Compound  Symmetry  Functional  Vibrational contribution to the free energy at 200 K [meV per atom]
laurionite-type Sr(OH)I  -  ML-r²SCAN  72.0
strontium calcium iridium oxide Sr3CaIrO6  Cmm2, no. 35  ML-r²SCAN  38.8